| Formula | Space group | System | Theory | Remark | Result |
|---|---|---|---|---|---|
| Ti₄CdPt₃ | #123 | (1 0 0)-oriented surface | ML-r²SCAN | - | surface energy γ 1.91 J/m² |
| AgLiIn₂S₄ | #113 | (1 0 1)-oriented surface, from the bulk band edges | ML-r²SCAN | - | valence band maximum below the vacuum level 6.01 eV |
| La3CoO | Pnma | - | ML-r²SCAN | - | predicted band gap 0.00 eV |
| LiCa₂Si₂ | #127 | - | ML-r²SCAN | without LO-TO splitting | highest optical phonon frequency at Γ 423 cm-1 |
| Zn₃AlAs₃ | #119 | - | ML-r²SCAN | - | electronic dielectric permittivity εel (r2SCAN meta-GGA) 12.4 |
| orthorhombic SrSn (001)/cubic C (100) interface, coincidence cell 3 | - | - | ML-r2SCAN+rVV10 with HSE06 band edges | this method failed a lab check | electron barrier height 4.19 eV |
| Ba₃Sr₃Ge₂O₁₀ | #123 | - | ML-r²SCAN | - | B0 90 GPa |
| C₅H₅I₅O₂ | #2 | - | ML-r2SCAN+rVV10 | - | electron effective mass m* 1.87 m₀ |
| AlN (101̄0)–MgPd interface | - | - | ML-r²SCAN | - | γ_int 2.02 J/m² |
| Ge/GaAs₀.₅₆₂₅Sb₀.₄₃₇₅ heterojunction, coherently strained to (001)-oriented Si | - | - | ML-HSE06 with spin–orbit coupling | this method failed a lab check | valence-band edge of the first layer above that of the second layer 0.02 eV |
| 1L Bi₂Te₃/Td-WTe₂ | - | - | ML-r2SCAN+rVV10 with HSE06 band edges | this method failed a lab check | electron barrier height -0.25 eV |
| Cd₂AgSn | #216 | (3 3 1)-oriented surface | ML-r²SCAN | - | surface energy γ 0.41 J/m² |
| FeTiF₆ | #2 | - | ML-r2SCAN+U | without LO-TO splitting | highest optical phonon frequency at Γ 636 cm-1 |
| Zr16Co3NiGe4 | R3m | - | ML-r²SCAN | - | B0 120 GPa |
| Hf₄TaCrMoC₅ | #160 | paired Ta-on-C and C-on-Ta antisites, charge: 0 | ML-r²SCAN | - | formation energy of a close antisite pair 7.54 eV |
| Rb₆Ce₄GaTeSe₁₂ | #36 | - | ML-r2SCAN+rVV10 | - | electron effective mass m* 34 m₀ |